Estimated by a model fitted to DFT

Within surrogate HSE, a vacancy–Bi defect pair (Va_Si–Bi_Si) in 4H-SiC (space group P6_3mc) is found to have a complex binding energy (> 0 is attractive) for neutral defects of 2.5 eV.
Within estimated HSE, an O–K defect pair (O_i–K_i) in alpha-Al2O3 is found to have a complex binding energy (> 0 is attractive) for (K_i–O_i)^-1 formed from K_i^+1 + O_i^-2 of 1.46 eV.
A F–S defect pair (F_i–S_O) in quartz (SiO2) (space group P3_221) was studied in ML-estimated HSE, where its complex binding energy (> 0 is attractive) for (S_O–F_i)^+1 formed from S_O^+1 + F_i^0 equals 3.21 eV.
Within surrogate HSE, a Ga–Cu defect pair (Ga_O–Cu_Zn) in B4 ZnO (remark: shallow levels aren't counted) is found to have a charge-state transition level (+3/+2) referenced to the VBM of 0.83 eV.
The Si–vacancy pair moving on the C sublattice in diamond-cubic C (neutral) was studied in estimated r²SCAN, where its migration barrier equals 8.23 eV.
Within ML-HSE, an O–Si defect pair (O_i–Si_O) in monoclinic HfO2 is found to have a complex binding energy (> 0 is attractive) for (Si_O–O_i)^+2 formed from Si_O^+4 + O_i^-2 of 4.78 eV.
Pd migration by the interstitial mechanism in In2O3 (space group Ia-3) (bixbyite, charge +3) was studied in estimated HSE, where its migration barrier equals 1.2 eV.
Diffusion of interstitial C in garnet Y3Al5O12 (-2 charge state) was studied in surrogate r²SCAN, where its migration barrier equals 1.3 eV.
Within estimated HSE, a Ni–Hf defect pair (Ni_i–Hf_La) in hexagonal La2O3 (space group P-3m1) (remark: shallow levels aren't counted) is found to have a charge-state transition level (−2/−3) referenced to the VBM of 5.16 eV.
Within ML-HSE, a Ni–vacancy defect pair (Ni_i–Va_B) in cubic BAs (remark: shallow levels aren't counted) is found to have a charge-state transition level (0/−1) referenced to the VBM of 0.57 eV.
Within ML-predicted HSE, a Ca–Br defect pair (Ca_Ga–Br_N) in wurtzite GaN is found to have a complex binding energy (> 0 is attractive) for E_F = E_v + E_g/2 of 1.2 eV.
Within ML-estimated HSE, diffusion of interstitial S in zincblende GaAs (-2 charge state) is found to have a migration barrier of 1.14 eV.